Properties predicted by machine learning (not calculations):

| formula | symmetry | case | theory | remark | result |
|---|---|---|---|---|---|
| BL Cd<sub>5</sub>As<sub>2</sub>Te<sub>4</sub> | - | - | ML-r²SCAN+rVV10 | this method failed a lab check | work of separation 0.309 J m⁻² |
| Cd<sub>2</sub>ScIn<sub>5</sub>O<sub>10</sub>F<sub>2</sub> | P-1 | (010) facet | ML-r²SCAN+rVV10 | - | ionisation energy 6.56 eV |